Estimates from a network trained on simulations (not calculations):

With ML-r²SCAN+rVV10 with HSE06 band edges, we obtain for a Mg(0001) [P6_3/mmc] contact on SrMg2Sb2(0001) [P-3m1] (remark: this method failed a lab check) an n-type Schottky barrier of 0.6 eV.
With ML-DFT (r2SCAN), we obtain for triclinic Al3Ge2Sb3 (P-1) an effective mass of electrons of 0.3 m₀.
Calculations on monoclinic Sn2RbFrAs2S8 (P2_1) with ML-r²SCAN+rVV10 yield a valence-band hole effective mass of 3 m₀.
With an ML model of the study of adsorption in HSE06 (starting from r²SCAN's structures), we obtain for tetragonal Ni2MgY2(2 0 1) surface (P4/mbm) a hydrogen adsorption energy calculated with the HSE06 hybrid functional of -0.9 eV.
With ML-DFT (r2SCAN), we obtain for monoclinic Sc2Sr2O5 (C2/m) a valence-band hole effective mass of 2.1 m₀.
Calculations on K3RbCaBr6 (Aea2) with ML-r²SCAN+rVV10 yield an effective mass of electrons of 0.4 m₀.
Calculations on hexagonal HfBaGeSe4 (P6_3) with ML-r²SCAN+U yield an estimated band-gap energy of 1.3 eV.
Calculations on Ni(111)/LaScO3(100) (orthorhombic perovskite type) with ML-r²SCAN+rVV10 with HSE06 band edges yield an n-type Schottky barrier of 2.4 eV.
With ML-r²SCAN+rVV10, we obtain for monoclinic Pd3Mg2O8 (C2/m) a bulk modulus K of 138 GPa.
With ML-r²SCAN+rVV10, we obtain for orthorhombic Pt3Zr(1 0 0) surface (Pmmn) a vacuum work function of 4.9 eV.
With ML-r²SCAN on a learned potential's paths, we obtain for Sb diffusing interstitially in monoclinic Nb2Sb3H5O15 (Cm) (ion charge: 1, path: the easiest) a migration energy of 1.4 eV.
With ML-DFT (r2SCAN), we obtain for tetragonal Ga2Co4FeV(1 0 5) surface (I4_1/amd) a r²SCAN adsorption energy of HCOO of -2.6 eV.